Formula; Symmetry; Case; Theory; Remark; Result
Co5Pu16; Pmma; neutral Co vacancy, Co-rich; ML-r2SCAN meta-GGA; -; formation energy 1.04 eV
Ti₀.₆Si₀.₄O₂ glass; -; -; ML-r2SCAN meta-GGA; a learned potential made the glass; static dielectric constant 12.0
GeSi₃; #115; P_{Ge} center; ML-r²SCAN with HSE06 band edges; further charges may be stable; transition level above valence band (+1/0) 0.90 eV
Al₂CrRu₃; #123; -; ML-r2SCAN meta-GGA; -; formation energy -0.48 eV per atom
trigonal Nd₂O₂S(0001) with a CsCl-type LiTl(110) overlayer; -; -; ML-r²SCAN+rVV10 with HSE06 band edges; "this method failed a lab check; 4f levels left out"; electron barrier 0.94 eV
InCaSe3; P-31m; neutral Ca vacancy, Ca-rich; ML-r²SCAN+rVV10; -; formation energy 6.48 eV
HINa₁₄O₂₂V₆; #42; v_{H} center; ML-r²SCAN with HSE06 band edges; further charges may be stable; transition level above valence band (0/-1) 1.36 eV
C16H18FNO2; C2; -; ML-r²SCAN+rVV10; -; predicted band gap 3.84 eV
As₂CaRh₄; #164; -; ML-r2SCAN meta-GGA; -; shear modulus 56 GPa
Ni(111) bonded to LiCl(110); -; -; ML-r²SCAN+rVV10 with HSE06 band edges; -; electron barrier 3.70 eV
CuMgPt2O6; Cmmm; -; ML-r²SCAN+U; -; bulk modulus 203 GPa
Ni(111) bonded to Pd₂Si(11−21); -; -; ML-r²SCAN+rVV10; this method failed a lab check; work of separation 3.62 J/m²
As(01-12) contact to 1L BiOBr; -; -; ML-r²SCAN+rVV10; -; unrelaxed work of separation 0.27 J/m²
ClGeO₁₀PaSi₃; #12; Co_{Pa} center, in the growth that favours it most; ML-r²SCAN with HSE06 band edges; further charges may be stable; formation energy with Fermi level in mid gap 2.85 eV
PdTe₂ contact to 1L MoS₂; -; -; ML-r²SCAN+rVV10 with HSE06 band edges; this method failed a lab check; electron barrier 0.65 eV
Al₃GaP₄; #215; C_{P} center; ML-HSE06 hybrid DFT; further charges may be stable; transition level above valence band (0/-1) 0.08 eV
In0.5625Ga0.4375As/InAs on GaSb(110); -; -; ML-HSE06 with spin–orbit coupling; this method failed a lab check; electron barrier from the first layer into the second 0.09 eV
OsB₂/4H-SiC(000-1); -; -; ML-r²SCAN with HSE06 band edges; this method failed a lab check; electron barrier 1.24 eV
Na₇Pt₇TaW₃; #36; -; ML-r2SCAN meta-GGA; -; phonon-limited resistivity at 300 K 44.1 μΩ cm
FeSn₃Te; #221; temperature: 300; ML-r2SCAN meta-GGA; -; mean lattice thermal conductivity with one isotope of each element at 300 K by the Boltzmann equation in r2SCAN 2.62 W/(m K)
Ca₃Cd₂Hf₂Na₁₂O₁₅; #15; -; ML-r2SCAN meta-GGA; -; formation energy -2.24 eV per atom
Co₃CrSi₁₂; #123; -; ML-r2SCAN meta-GGA; -; formation energy -0.12 eV per atom
SnGeSe2; Cmce; interstitial Se, in the growth that favours it most; ML-r²SCAN+rVV10 with HSE06 band edges; further charges may be stable; formation energy with Fermi level in mid gap 1.67 eV
Al₃Cr₇Cu₂La₆O₂₆; #15; (221) surface plane; ML-r2SCAN meta-GGA; -; ionization energy 4.62 eV